At the ML-DFT-r2SCAN level, Rh4Zn5NbSc10Y2 (Amm2) shows a Debye temperature of 308 K.
At the ML-DFT-r2SCAN level, BePd6Sc2 (Fm-3m) shows a total solar absorptance of an opaque surface of 41.6 %.
At the ML-r²SCAN+U level, Cs2CeZrCoO6 (C2/m) shows a magnetization M of 0.001 Bohr magnetons per atom.
At the ML-DFT-r2SCAN level, RhAu3 (Pm-3m) shows an interband ε2 at 1 eV of 39.6.
At the ML-r²SCAN+rVV10 level, Be3ZnSrSe3S2 (Cmc21) shows an E of 100 GPa.
At the ML-DFT-r2SCAN level, ZrMg2S4 (P4122) (calculated at 300 K) shows a thermal diffusivity of the lattice of 2.87 mm²/s.
At the ML-DFT-r2SCAN level, YbO2H (P21/m) shows a polaron-renormalized electron effective mass of 8.0 m₀.
According to ML-DFT-r2SCAN, CaAg2AlTl (Imm2) has a ħω_p (max) of 6.10 eV.
According to ML-DFT-r2SCAN, ZnPtTiMg (F-43m) has a R at λ = 550 nm of 50.8 %.
At the ML-DFT-r2SCAN level, Ca2AgY3O8 (R3m) shows an elastic constant C33 of 156 GPa.
According to ML-r²SCAN shifted to the HSE06 gap, LiKSO4 (Cc) has an α at 589 nm (direct transitions only) of 0.0 per μm.
At the ML-r²SCAN+rVV10 shifted to the HSE06 gap level, Al4As3P (P-43m) shows a RI (long-wavelength limit) of 2.81.